Properties predicted by machine learning for known or invented materials (not calculations):

[ML-HSE06 hybrid DFT] Al6Y3La3B4O24 [P4/mmm]: electronic polarisability = 42.8 Å³ per formula unit
[ML-HSE06 hybrid DFT] CoK6S4 [P6_3mc]: electronic polarisability = 32.1 Å³ per formula unit
[ML-r²SCAN+U and HSE06] FeSb3As6O24 [R3]: electronic polarisability = 45.6 Å³ per formula unit
[ML-r2SCAN meta-GGA] SrSO4 (strontium sulphate) [P2_1/c]: electronic polarisability = 6.69 Å³ per formula unit
[ML-r²SCAN and r²SCAN+rVV10] Cu2SiSe3 [P6_322]: electronic polarisability = 21.9 Å³ per formula unit
[ML-HSE06 hybrid DFT] Ni9O2F14 [P-3]: electronic polarisability = 22.7 Å³ per formula unit
[ML-r2SCAN meta-GGA] Ga2Y3La3O12 [P312]: electronic polarisability = 34.8 Å³ per formula unit
[ML-r²SCAN and r²SCAN+rVV10] In2GeTeS3 [C2]: electronic polarisability = 32.3 Å³ per formula unit
[ML-HSE06 hybrid DFT] Li2BaCa(PO4)2 [P-3]: electronic polarisability = 14.5 Å³ per formula unit
[ML-r2SCAN meta-GGA] Ac2CeRb3Se6 [C2/m]: electronic polarisability = 48.0 Å³ per formula unit
[ML-HSE06 hybrid DFT] YSbO4 [Pca2_1]: electronic polarisability = 8.5 Å³ per formula unit
[ML-r²SCAN and r²SCAN+rVV10] Al2MgTe4 [P4/nbm]: electronic polarisability = 35.9 Å³ per formula unit
[ML-r²SCAN and r²SCAN+rVV10] BiTeCl [Pnma]: electronic polarisability = 15.4 Å³ per formula unit
[ML-HSE06 hybrid DFT] Ca4Cu3O6F6 [Fdd2]: electronic polarisability = 26.1 Å³ per formula unit
[ML-HSE06 hybrid DFT] RuCu4TiBa3O12 [P2/c]: electronic polarisability = 41.2 Å³ per formula unit
[ML-HSE06 hybrid DFT] Ba4Cu2O7 [P21/c]: electronic polarisability = 29.9 Å³ per formula unit